Machine-learning estimates, not calculations

hexagonal La2O3 (space group P-3m1), nearest-neighbor pair of F on the O site and C replacing an O atom | surrogate HSE06 (remark: shallow levels aren't counted) | +7/+5 transition level relative to the CBM (downward): 2.98 eV
3C-SiC, Sc atom occupying a C site next to a vacancy on the C site | estimated HSE06 (remark: shallow levels aren't counted) | distance of the 0/-1 level below the conduction band: 0.18 eV
monoclinic HfO2, N-on-O substitution paired with Be at an interstitial site at nearest-neighbour distance | estimated HSE06 (remark: shallow levels aren't counted) | charge transition level (+7/+6) below the conduction band minimum: 5.36 eV
germanium, nearest-neighbour pair of C at a site normally held by Ge and the Mn_i defect | estimated HSE06 (remark: shallow levels aren't counted) | E_C − ε(+1/0): 0.22 eV